Surrogate-model predictions

Within ML-estimated HSE06, Li occupying one Ga site and an extra O atom between lattice sites side by side in wurtzite GaN (remark: shallow levels aren't counted) is found to have a location of ε(-1/-2) above the valence band edge of 1.89 eV.
The Ag_Si-C_i pair in diamond cubic Si (Fd-3m) was studied in estimated HSE06, where its binding energy of the -1 complex equals 1.6 eV.
Within ML-estimated HSE06, an interstitial N atom as a nearest neighbour of substitutional Zn on the B site in cubic BN is found to have a complex binding energy for total charge -1 of 0.4 eV.
A single Nb atom replacing In adjacent to one Li atom in an interstitial position in crystalline InGaZnO4, with Ga and Zn ordered in rows was studied in ML-HSE06, where its binding energy with the Fermi level at mid-gap equals -0.56 eV.
Within ML-HSE06, a complex of aluminum substituting for tungsten and a vacancy on the sulfur site in tungstenite (WS2) (P63/mmc) (remark: shallow levels aren't counted) is found to have a location of ε(-1/-2) above the valence band edge of 0.5 eV.
Be on In's site next to interstitial Mn in cubic In2O3 was studied in surrogate HSE06, where its binding energy (positive if they attract) (Be_In(-1) + Mn_i(+1) → Be_In–Mn_i(0)) equals 1.49 eV.
The Lu-on-Hf substitution immediately neighbouring F on the O sublattice in polar orthorhombic HfO2 was studied in ML-HSE06, where its binding energy in the neutral charge state equals 5.49 eV.
Substitutional Sr on the Ga sublattice paired with an extra, interstitial Co atom in beta-Ga2O3 (C2/m) was studied in ML-estimated HSE06, where its Fermi-level-dependent binding energy at the conduction band's bottom equals 0.53 eV.